Estimated by a model fitted to DFT

crystal & symmetry & case & functional & remark & result \\
\hline
4H-SiC & - & first-neighbour pair formed by Na substituting for C and F at a site normally held by C & ML-predicted HSE06 & - & binding energy, neutral complex from neutral partners 4.18 eV \\
wurtzite AlN & - & Zr_Al substitution beside Fe at an Al site & ML-estimated HSE06 & shallow levels aren't counted & transition level above valence band (-1/-2) 5.51 eV \\
monoclinic HfO2 & P21/c & C on Hf's site next to Ta on Hf's site & ML-estimated HSE06 & shallow levels aren't counted & ε(+4/+3) referenced to the valence band edge 0.07 eV \\